{"formula": "amorphous Al48Sc46Y5Si1 oxide", "xc": "ML-DFT (r2SCAN)", "remark": "a learned potential made the glass", "formation energy per atom [eV/atom]": -3.38}
{"formula": "a-Mg₀.₅₁La₀.₄₇Y₀.₀₂O₀.₈N₀.₃", "xc": "ML-DFT (r2SCAN)", "remark": "a learned potential made the glass", "formation energy per atom [eV/atom]": -2.41}
{"formula": "amorphous Al42Si33La25 oxide", "xc": "ML-DFT (r2SCAN)", "remark": "a learned potential made the glass", "formation energy per atom [eV/atom]": -3.24}
{"formula": "a-S₄₅As₃₄Ge₂₁", "xc": "ML-r²SCAN+D3", "remark": "a learned potential made the glass", "formation energy per atom [eV/atom]": -0.10}